ML-r2SCAN+rVV10 predicts that monolayer ZrSe2 on Ga(010) has a unrelaxed work of separation of 0.8 J/m².

ML-r2SCAN+rVV10 gives the HfSiS/1L WSSe (S side down) contact a unrelaxed work of separation of 0.3 J/m².

ML-r2SCAN+rVV10 predicts that the TiSe₂/1L ZrS₂ contact has a unrelaxed work of separation of 0.3 J/m².

ML-r2SCAN+rVV10 predicts that the As(011̄2)/1L α-In₂Se₃ (tetrahedral In down) contact has a unrelaxed work of separation of 0.3 J/m².

ML-r2SCAN+rVV10 predicts that the In(001)/1L h-BN contact has a unrelaxed work of separation of 0.3 J/m².

ML-r2SCAN+rVV10 predicts that the CoSi₂(111)/1L WSe₂ contact has a unrelaxed work of separation of 0.4 J/m².

ML-r2SCAN+rVV10 gives the TiN(110)/1L GeS contact a unrelaxed work of separation of 3.4 J/m².

ML-r2SCAN+rVV10 predicts that the Mg(0001)/1L ZrSe₃ contact has a unrelaxed work of separation of 1.6 J/m².

ML-r2SCAN+rVV10 gives monolayer SnO on Au(110) a unrelaxed work of separation of 1.2 J/m².

ML-r2SCAN+rVV10 predicts that monolayer PtS2 on CuZn(110) has a unrelaxed work of separation of 1.0 J/m².

ML-r2SCAN+rVV10 gives the TaC(100)/1L PdS₂ contact a unrelaxed work of separation of 1.2 J/m².

ML-r2SCAN+rVV10 predicts that monolayer MoSSe (S side down) on Fe(110) has a unrelaxed work of separation of 1.6 J/m².